{"compound": "CuAlO2 (01-12) (R-3m) covered by RuAl (100) (Pm-3m)", "method": "ML-r²SCAN+rVV10", "remark": "this method failed a lab check", "work of separation [J/m²]": 2.2}
{"compound": "strontium gallium tantalate (Sr2GaTaO6)", "space_group": "P21/c", "system": "neutral O vacancy (V_O), O-rich", "method": "ML-r²SCAN", "formation energy [eV]": 5.9}
{"compound": "FeRu2O4", "space_group": "I41/amd", "method": "ML-HSE06", "electronic permittivity": 7.7}
{"compound": "Sc2MoC3", "space_group": "P-3m1", "method": "ML-PBEsol", "resistivity at 300 K [μΩ cm]": 41}
{"compound": "phosphorus (P)", "space_group": "Fm-3m", "system": "Rh in dilute solid solution", "method": "ML-r²SCAN", "heat of solution from its element [eV]": -1.1}
{"compound": "silica (SiO2)", "space_group": "C2221", "system": "N-on-O substitution (N_O)", "method": "ML-r²SCAN with HSE06 band edges", "remark": "further charges may be stable", "transition level above valence band (0/-1) [eV]": 3.8}
{"compound": "AlB2 (0001) (P6/mmm) covered by IrAs3 (110) (Im-3)", "method": "ML-r²SCAN+rVV10", "remark": "this method failed a lab check", "work of separation [J/m²]": 2.1}
{"compound": "67.1TeO2–22K2O–11TiO2 glass (mol%)", "method": "ML-r²SCAN+rVV10", "remark": "a learned potential made the glass", "formation energy [eV/atom]": -1.6}
{"compound": "amorphous Al36Hf34Nb30 oxide", "method": "ML-r²SCAN+rVV10", "remark": "a learned potential made the glass", "formation energy [eV/atom]": -3.3}
{"compound": "VCu2Au15In2", "space_group": "Pm", "method": "ML-HSE06", "predicted band gap [eV]": 0.0}
{"compound": "amorphous SiO2/HfO2 stack with an oxide layer whose cations are 75% zirconium and 25% vanadium", "method": "ML-r²SCAN", "remark": "a learned potential made the glass; this method failed a lab check; the HfO2 is largely crystalline", "threshold shift [V]": -0.14}
{"compound": "Na0.5Ag0.5NbO3–SrZrO3 heterointerface grown on Ba0.5Sr0.5HfO3(001)", "method": "an ML model of a dielectric-dependent hybrid + spin-orbit coupling", "remark": "this method failed a lab check", "hole barrier from the first layer into the second [eV]": 1.1}